Predictions of a model fitted to DFT for possibly hypothetical materials.

| Formula | Space group | Functional | G-modulus [GPa] |
|---|---|---|---|
| Er4V2P3I6 | P-3m1 | ML-r2SCAN+D4 | 17.1 |
| Zr<sub>3</sub>AsTe<sub>3</sub> | P6<sub>3</sub>/m, #176 | ML-r2SCAN | 35.6 |
| TiPd<sub>5</sub>Al | Cmcm, #63 | ML-r2SCAN | 64 |
| HfCoSn | P-62m | ML-r2SCAN | 79 |
| CaLaZnSbO6 | P1 | ML-r2SCAN+U | 63 |
| Cs3In2Br9 | R-3c | ML-r2SCAN+rVV10 | 8.0 |
| C<sub>2</sub>H<sub>4</sub>AgO<sub>5</sub>Cr | P-1, #2 | ML-r2SCAN+rVV10 | 14.3 |
| InCaAg2 | Pmc21 | ML-r2SCAN | 21.5 |